Estimated by a model fitted to DFT

bixbyite indium sesquioxide, nitrogen-sulfur pair (NO–SO) by surrogate HSE06 (remark: shallow levels aren't counted) => transition level above valence band (+3/+1) 1.49 eV
monoclinic hafnium dioxide, indium-lanthanum pair (InHf–LaHf) by surrogate HSE06 (remark: shallow levels aren't counted) => transition level above valence band (0/-2) 1.31 eV
ordered Hf0.5Zr0.5O2 (space group Pc), boron-vacancy pair (BHf–VHf), an ordered alloy by surrogate HSE06 (remark: shallow levels aren't counted) => transition level above valence band (-3/-5) 2.14 eV
β-gallia, silver-lithium pair (AgGa–LiGa) by surrogate HSE06 (remark: shallow levels aren't counted) => transition level above valence band (0/-1) 1.7 eV
4H-SiC (space group P63mc), N on Si's site next to O on C's site by ML-predicted HSE06 (remark: shallow levels aren't counted) => transition level above valence band (+2/+1) 0.48 eV